C6H6ClO2PSn (#2), O vacancy migration, ion charge: -2, path: the easiest | ML-r2SCAN on a learned potential's paths | migration barrier: 1.07 eV
Ba2InBiSb (#11), migration of the Sb interstitial, path: the easiest | ML-r2SCAN+rVV10 on a learned potential's paths | migration barrier: 0.51 eV
cesium lithium chromate (CsLiCrO4) (#14), Cs vacancy migration, ion charge: 2, path: the easiest | ML-HSE06 on a learned potential's paths | migration barrier: 0.67 eV
K2AuAs (#63), migration of the K interstitial, ion charge: 1, path: the easiest | ML-HSE06 on a learned potential's paths | migration barrier: 0.05 eV
BaSr3Zr4O12 (P4/mmm), O migration by the vacancy mechanism, charge: -2, path: the easiest | ML-r2SCAN on a learned potential's paths | migration barrier: 0.66 eV
Zn3CoSe4 (#26), Zn vacancy migration, ion charge: 2, path: the easiest | ML-HSE06 on a learned potential's paths | migration barrier: 1.12 eV
MgCdSe2 (#115), Se vacancy migration, ion charge: -2, path: the easiest | ML-HSE06 on a learned potential's paths | migration barrier: 1.16 eV
In3ScN4 (#215), migration of the Sc interstitial, ion charge: 3, path: the easiest | ML-r2SCAN+rVV10 on a learned potential's paths | migration barrier: 2.16 eV
OsSi2 (P6422), Si migration by the vacancy mechanism, path: the easiest | ML-r2SCAN on a learned potential's paths | migration barrier: 0.56 eV
Pd3Ag (Pmmn), Pd migration by the interstitial mechanism, path: the easiest | ML-r2SCAN on a learned potential's paths | migration barrier: 0.41 eV
yttrium sesquisulfide (Y2S3) (#70), S vacancy migration, ion charge: -2, path: the easiest | ML-HSE06 on a learned potential's paths | migration barrier: 1.59 eV
pyrochlore gadolinium stannate, Gd vacancy migration, ion charge: 3, path: the easiest | ML-HSE06 on a learned potential's paths | migration barrier: 2.89 eV
Ba3La4Zn3Pd15 (#166), Pd vacancy migration, path: the easiest | ML-r2SCAN on a learned potential's paths | migration barrier: 1.08 eV
Ba2Mn2O5 (#63), migration of the Mn interstitial, ion charge: 2, path: the easiest | ML-HSE06 on a learned potential's paths | migration barrier: 1.19 eV
ZnCu3S4 (#160), Zn vacancy migration, ion charge: 2, path: the easiest | ML-r2SCAN on a learned potential's paths | migration barrier: 0.91 eV
ZnAlPSe (#160), migration of the Se interstitial, path: the easiest | ML-r2SCAN+rVV10 on a learned potential's paths | migration barrier: 0.62 eV
La7ScNb24O72 (#1), O vacancy migration, ion charge: -2, path: the easiest | ML-r2SCAN on a learned potential's paths | migration barrier: 0.93 eV
Ca4PtBi (#15), migration of the Pt interstitial, path: the easiest | ML-r2SCAN on a learned potential's paths | migration barrier: 0.73 eV
Mg3As2O8 (Cmce), Mg migration by the vacancy mechanism, charge: 2, path: the easiest | ML-HSE06 on a learned potential's paths | migration barrier: 1.08 eV
disodium oxide (Na2O) (#225), migration of the Na interstitial, ion charge: 1, path: the easiest | ML-HSE06 on a learned potential's paths | migration barrier: 0.36 eV
ScZr3N4 (#221), N vacancy migration, path: the easiest | ML-r2SCAN on a learned potential's paths | migration barrier: 3.24 eV
Ti8Mn8VGe4 (Amm2), V migration by the interstitial mechanism, path: the easiest | ML-r2SCAN on a learned potential's paths | migration barrier: 0.76 eV
Zr4NbInTe2O10 (Cmcm), In migration by the vacancy mechanism, charge: 3, path: the easiest | ML-r2SCAN on a learned potential's paths | migration barrier: 1.67 eV
Cd2As7Ir7O31 (I41md), O migration by the vacancy mechanism, path: the easiest | ML-r2SCAN on a learned potential's paths | migration barrier: 1.43 eV